According to ML-r2SCAN+rVV10, the Pd(110)/SnSe2 monolayer junction has a unrelaxed work of separation of 2.3 J/m². According to ML-r2SCAN+rVV10, the Ta(110)/WSi2N4 monolayer junction has a unrelaxed work of separation of 0.3 J/m². According to ML-r2SCAN+rVV10, the Ti(0001)/GaS monolayer junction has a unrelaxed work of separation of 6.0 J/m². According to ML-r2SCAN+rVV10, the ZrTe2/HfS2 monolayer junction has a unrelaxed work of separation of 0.2 J/m². At the ML-r2SCAN+rVV10 level, the CuZn(110)/BiOCl monolayer junction shows a unrelaxed work of separation of 0.3 J/m². At the ML-r2SCAN+rVV10 level, the NbC(100)/GeSe monolayer junction shows a unrelaxed work of separation of 0.8 J/m². According to ML-r2SCAN+rVV10, monolayer arsenene on Pd(111) has a unrelaxed work of separation of 2.0 J/m². According to ML-r2SCAN+rVV10, monolayer InSe on TaN(110) has a unrelaxed work of separation of 4.0 J/m². According to ML-r2SCAN+rVV10, the TaN(100)/phosphorene monolayer junction has a unrelaxed work of separation of 3.0 J/m². At the ML-r2SCAN+rVV10 level, monolayer Bi2Se3 on Sb(01-12) shows a unrelaxed work of separation of 0.3 J/m². At the ML-r2SCAN+rVV10 level, the CuZn(110)/TiS3 monolayer junction shows a unrelaxed work of separation of 0.7 J/m². According to ML-r2SCAN+rVV10, the Ag(110)/PtSe2 monolayer junction has a unrelaxed work of separation of 0.9 J/m². At the ML-r2SCAN+rVV10 level, the Td-WTe2/MoSSe monolayer (S side down) junction shows a unrelaxed work of separation of 0.3 J/m². According to ML-r2SCAN+rVV10, monolayer BiOI on Ca2N has a unrelaxed work of separation of 1.4 J/m². At the ML-r2SCAN+rVV10 level, monolayer Bi2Se3 on NbC(100) shows a unrelaxed work of separation of 0.7 J/m². According to ML-r2SCAN+rVV10, monolayer PdSe2 on Pt(111) has a unrelaxed work of separation of 1.8 J/m². According to ML-r2SCAN+rVV10, the Ru(10-11)/α-In2Se3 monolayer (octahedral In down) junction has a unrelaxed work of separation of 3.7 J/m². At the ML-r2SCAN+rVV10 level, the NbSe2/BiOI monolayer junction shows a unrelaxed work of separation of 0.2 J/m². At the ML-r2SCAN+rVV10 level, monolayer InSe on Pd(111) shows a unrelaxed work of separation of 1.2 J/m². At the ML-r2SCAN+rVV10 level, the Cu(110)/PbI2 monolayer junction shows a unrelaxed work of separation of 0.5 J/m². At the ML-r2SCAN+rVV10 level, the Cd(0001)/BiOCl monolayer junction shows a unrelaxed work of separation of 0.3 J/m². According to ML-r2SCAN+rVV10, the Hf(0001)/α-In2Se3 monolayer (octahedral In down) junction has a unrelaxed work of separation of 6.1 J/m². According to ML-r2SCAN+rVV10, the Rh(100)/α-In2Se3 monolayer (octahedral In down) junction has a unrelaxed work of separation of 3.6 J/m². According to ML-r2SCAN+rVV10, monolayer GeS on 1T-TaS2 has a unrelaxed work of separation of 0.3 J/m².